1. Sr2Cu3Ni3TeAs3 (P-1, triclinic): ML-r2SCAN, from the Fermi surface mean plasma frequency 3.0 eV
2. NiIr5Ga6 (P2_12_12, orthorhombic): ML-r2SCAN meta-GGA plasma frequency 4.3 eV
3. Sc9Pa3Ti5AlV (P1, triclinic): ML-r2SCAN meta-GGA plasma frequency 1.4 eV
4. La4GaTeS2 (P2/m, monoclinic): ML-r2SCAN+rVV10 plasma frequency 2.7 eV
5. Sr6Zn3C2 (I4/mmm): ML-r2SCAN meta-GGA plasma frequency 2.3 eV
6. Be6InGe (Pm-3, cubic): ML-r2SCAN meta-GGA plasma frequency 6.9 eV
7. Ba8V6Bi2IrC2 (I4/mmm, tetragonal): ML-r2SCAN meta-GGA plasma frequency 1.5 eV
8. SrAg3In2 (P63/mmc): ML-r2SCAN meta-GGA plasma frequency 5.4 eV
9. ScIr6Ga5 (Immm): ML-r2SCAN meta-GGA plasma frequency 3.8 eV
10. Ca2BiMgO (P1): ML-r2SCAN meta-GGA plasma frequency 2.1 eV
11. LaMn2C2 (I4/mmm, tetragonal): ML-r2SCAN meta-GGA plasma frequency 3.6 eV
12. CaZn3Bi2 (C2/m, monoclinic): ML-r2SCAN meta-GGA plasma frequency 2.5 eV